Approximate values: calculated results with some random noise added.

As for interstitial Au (Auᵢ) diffusion in rutile SnO₂ (q=+1), the E_m (3D, upper bound) with approximate r²SCAN comes out at 0.87 eV.
Modelling sample 10 of the interface between amorphous Ti₀.₅₀(Si,Ge)0.50 and the underlying Si₀.₅Ge₀.₅ with P-for-Ge substitution in the film (site 11, adjacent to 6 Ti and 2 Si) with approximate r2SCAN (VASP, relaxed, k points: 4), one finds that the bulk-to-site segregation energy is -1.4 eV.
Approximate HSE predicts the migration energy along [0 1 0] for interstitial Cu (Cuᵢ) diffusion in β-Ga₂O₃ (q=+2, unpaired electrons: 1) to be about 0.6 eV.
Modelling Hf-site Ti paired with O-site N in monoclinic ordered Hf₀.₅Zr₀.₅O₂ (Pc, ordered mixed crystal) with approximate r²SCAN, one finds that the metastable charge-state transition level (+/0) referenced to the VBM is 1.3 eV.
For two-layer MgAl₂S₄ (remark: this method failed a lab check: work of separation), the interfacial work of separation at the approximate r2SCAN+rVV10 level of theory is about 0.45 J m-2.
Note that the approximate r²SCAN complex binding energy for Si_B[+] + Si_B[+] -> (Si_B–Si_B)[2+] (energy released on pairing) for B-site Si paired with B-site Si in h-BN is about -0.76 eV.
For an yttrium–oxygen divacancy in cubic Y₂O₃ (Ia-3) (remark: the host may rearrange around v_O–v_Y(+3); the host may rearrange around v_O–v_Y(+2)), approximate HSE gives the charge-state transition level (3+/2+) under the CBM as about 5.0 eV.
Applied to BaMg₂P₂(0001) on yttrium oxyfluoride (0001), approximate r2SCAN+rVV10 with HSE06 band edges gives the conduction band discontinuity ΔE_c (positive if higher in the film) as about -0.31 eV.
For O-site N paired with Hf-site Mg in monoclinic HfO₂ (P2₁/c), we find the approximate HSE charge-state transition level (+/0) referenced to the VBM to be 2.1 eV.
For Cd incorporated on Al or Ga sites at the Al₀.₂₅Ga₀.₇₅N/GaN(0001) heterojunction interface (2.85×10¹⁴ cm⁻²), we find the approximate HSE impurity segregation energy (interface minus bulk GaN) to be -0.08 eV.
We consider the W–vacancy pair moving on the Ru sublattice in hcp Ru, for which the approximate r²SCAN monovacancy formation energy is about 3.23 eV.
With approximate HSE, the complex binding energy for neutral pair from neutral constituents (energy released on pairing) for C on Al's site next to F on O's site in alpha-Al2O3 (R-3c) (remark: C_Al–F_O can rearrange into a lower defect) is about 4.3 eV.
Method: approximate r²SCAN; property: lowest total energy found for defects 4.47 Å apart minus that of the nearest pair in the -2 charge state; structure: N on O's site next to Y on Zr's site in monoclinic ZrO2 (P21/c); value: about -0.1 eV.
The entry for Zn-site Na paired with Zn-site Cu in wurtzite ZnO (P6₃mc) records the approximate HSE acceptor ionization energy (0/-) as about 0.88 eV.
